{"compound": "BeNd2BaO5", "space_group": "P21/c", "method": "ML-HSE06 hybrid DFT", "static dielectric constant ε_0": 22.1}
{"compound": "monolayer BiOCl contacted by CoSi2(111)", "method": "ML-r²SCAN+rVV10 with HSE06 band edges", "remark": "this method failed a lab check", "E_c − E_F at the interface [eV]": 0.24}
{"compound": "GaZnBS4", "space_group": "I-4", "method": "ML-HSE06 hybrid DFT", "ion-clamped dielectric constant": 5.36}
{"compound": "monolayer HfSe2 contacted by NbN(100)", "method": "ML-r²SCAN+rVV10", "W_ad (unrelaxed) [J m⁻²]": 1.27}
{"compound": "Tb2CO5", "space_group": "Pnma", "method": "ML-r2SCAN meta-GGA", "static dielectric constant ε_0": 12.4}
{"compound": "cubic YN(100) on a trigonal Nd2O2Se(01-11) substrate", "method": "ML-r²SCAN+rVV10", "remark": "this method failed a lab check", "ideal work of separation [J m⁻²]": 0.93}
{"compound": "AmFr2O3", "space_group": "Cmc21", "method": "ML-r2SCAN meta-GGA", "ε_∞ (r2SCAN)": 4.35}
{"compound": "Zr4Al3Ni2Pt7Rh5", "space_group": "C2/m", "system": "(001) surface", "method": "ML-r2SCAN meta-GGA", "vacuum work function [eV]": 4.76}
{"compound": "I4/m Zr5Te4(110) on R-3c AlF3(01-12)", "method": "ML-r²SCAN+rVV10 with HSE06 band edges", "remark": "this method failed a lab check", "E_c − E_F at the interface [eV]": 1.73}
{"compound": "monolayer ZrS3 contacted by Ni(111)", "method": "ML-r²SCAN+rVV10", "W_ad (unrelaxed) [J m⁻²]": 2.45}
{"compound": "orthorhombic ScAlN2(010) [wurtzite (10-10)] on an orthorhombic PbCl2(100) substrate", "method": "ML-r²SCAN+rVV10", "remark": "this method failed a lab check", "ideal work of separation [J m⁻²]": 1.10}
{"compound": "Ru2Ca3O9", "space_group": "P-1", "method": "ML-r2SCAN meta-GGA", "compression modulus [GPa]": 76}
{"compound": "cubic BaF2(110) on a cubic ZnSe(110) substrate", "method": "ML-r²SCAN+rVV10", "remark": "this method failed a lab check", "ideal work of separation [J m⁻²]": 0.61}
{"compound": "Si(111)/HfH2 interface", "method": "ML-r2SCAN meta-GGA", "energy per unit interface area [J m⁻²]": 0.89}
{"compound": "ordered In0.8Al0.2Sb", "space_group": "R3m", "system": "interchange of one Al atom and one In atom, charge: 0", "method": "ML-r²SCAN+rVV10", "total energy change on exchanging the positions of two nearby atoms [eV]": -0.11}
{"compound": "Zn4HfC3N8", "space_group": "P-1", "method": "ML-HSE06 hybrid DFT", "estimated bandgap [eV]": 3.38}
{"compound": "ordered In0.75Al0.25Sb", "space_group": "P-43m", "system": "interstitial Cu", "method": "an ML model of the study of a defect (r²SCAN, against HSE06's band edges)", "remark": "further charges may be stable", "formation energy of the defect with the Fermi level at mid-gap, under growth conditions that favour it [eV]": 1.08}
{"compound": "In0.1875Al0.8125As0.9375P0.0625/Hg0.0625Zn0.9375Se heterojunction on a (001) GaAs substrate", "method": "ML-HSE06+SOC", "remark": "this method failed a lab check", "band offset CBM(second layer) − CBM(first layer) [eV]": -0.29}
{"compound": "Ge7Si21Te72 glass", "method": "an ML model of a learned potential", "ρ [g/cm^3]": 4.65}
{"compound": "V21Nb3Te32", "space_group": "Cmmm", "method": "ML-r2SCAN meta-GGA", "resistivity ρ at 300 K [μΩ·cm]": 264}
{"compound": "tetragonal CuGaS2(110) on a tetragonal Zn3P2(001) substrate", "method": "ML-r²SCAN+rVV10", "remark": "this method failed a lab check", "ideal work of separation [J m⁻²]": 0.99}
{"compound": "Co2PdPt2", "space_group": "C2/m", "system": "(110) surface", "method": "ML-r2SCAN meta-GGA", "vacuum work function [eV]": 4.83}
{"compound": "Nb3In2Y(010)", "space_group": "Pmmm", "method": "ML-r2SCAN meta-GGA", "E_ad of H using r²SCAN [eV]": -0.69}
{"compound": "Ti2TaTe6", "space_group": "C2/m", "method": "ML-HSE06 hybrid DFT", "estimated bandgap [eV]": 0.00}